Estimates, from a fitted model

compound | ML-estimated heat of formation [eV per atom]
K2Se5 [P212121]: -0.63
CeCdSeS2: -1.6
PmZn: -0.39
As10Se19: -0.12
SbIO: -0.9
ClEu3O4: -3.3
TmBr3 [R-3]: -2.2
Nb3Ag2Te6: -0.45
MnSnS2: -0.71
EuBS3: -1.4
Rh10.2Y2.8: -0.45
LaGaH6: -0.24
CdSeO4: -1.1
Rb3EuCl6: -2.3
AgF5: -0.72
SrBr2(H2O)2: -1.5